Surrogate-model predictions

- trigonal SrMg2Sb2 (0001)/monoclinic Te2O5 (001) interface: ML-predicted r²SCAN+rVV10 work of separation W_sep 0.92 J/m^2
- I41/amd Sn(110) on Pnma LaAsTe(101): ML-predicted r²SCAN+rVV10 (remark: this method failed a lab check: work of separation) work of separation W_sep 0.87 J/m^2
- cubic Li2S (111)/c-BN (110) interface: ML-predicted r²SCAN+rVV10 work of separation W_sep 0.8 J/m^2
- monoclinic Nb2Se3 (10-1)/fcc Au (110) interface: ML-predicted r²SCAN+rVV10 work of separation W_sep 1.01 J/m^2
- hexagonal Be (0001)/tetragonal Cs2HgO2 (001) interface: ML-predicted r²SCAN+rVV10 (remark: this method failed a lab check: work of separation) work of separation W_sep 0.51 J/m^2
- Pb (111) on a SiO2 (110) (rutile type) substrate: ML-predicted r²SCAN+rVV10 (remark: this method failed a lab check: a work of adhesion's change between two substrates) work of separation W_sep 0.5 J/m^2
- trigonal TiSe2 (0001)/trigonal SrSb2O6 (11-20) interface: ML-predicted r²SCAN+rVV10 (remark: this method failed a lab check: work of separation) work of separation W_sep 0.3 J/m^2
- Re (0001) on a thortveitite-type Y2Si2O7 (110) substrate: ML-predicted r²SCAN+rVV10 (remark: this method failed a lab check: a work of adhesion's change between two substrates) work of separation W_sep 1.22 J/m^2